Estimates, from a fitted model

# ML-estimated E_g [eV]; ML-estimated volume per atom [Å^3]; ML-estimated formation enthalpy [eV/atom]; ML-estimated static dielectric constant ε(0); ML-estimated Debye temperature [K]
Bi0.5Ba0.5MnO3 | 1.22 12.41 -2.09 26.4 380
KGaSiO4 | 6.35 14.71 -2.72 6.5 414
Na2In3AgS6 | 2.23 21.7 -0.86 15.4 245
Ba2Hg0.05Zn0.95Si2S7 | 3.85 25.2 -1.53 8.9 264
InAs0.92F0.08 | 0.55 27.2 -0.33 17.0 228
Na2CdGe1.85Sn0.15S6 | 2.73 24.3 -0.81 8.6 223
KCr3Te5 | 0.34 26.9 -0.55 14.2 186
Li0.5GePb1.75S3.92Se0.08 | 1.99 24.0 -0.60 36.4 201
AlZnGaSe2O2 | 3.25 18.47 -1.70 8.3 324
Tl6Cu(SeO5)2 | 2.31 18.22 -0.88 15.4 170
Fe0.95Zn0.05O3Se | 2.56 13.27 -1.24 11.4 336
S(BaO)3 | 2.36 22.4 -2.65 16.1 234
K6OI3.76Br0.24 | 3.35 36.7 -1.61 6.6 152
AsOI | 2.54 25.3 -0.77 15.0 161
Zn2CdTeO6 | 3.18 11.88 -1.53 12.4 388
Cs6Nb3In2Ag5Se16 | 1.62 31.0 -0.91 9.6 147
VAg3Se4 | 1.06 26.4 -0.34 7.0 148
Al0.05La2.95InGe0.5S7 | 2.56 24.0 -1.84 17.0 276
Mg0.47Fe0.53O (Fm-3m, No. 225) | 2.52 9.92 -2.24 13.0 606
Sr0.38K0.62SbO3 (Pm-3m, No. 221) | 3.35 13.62 -2.09 15.6 529
InCuTe1.47S0.53 | 1.04 27.1 -0.39 13.1 208
Zn0.99Mn0.01H2O2 | 4.88 10.61 -1.36 6.0 345
SnGe0.95Si0.05 | 0.36 28.1 0.00 18.5 270
Ba2Ga4H2O9 | 4.30 12.84 -2.31 11.2 369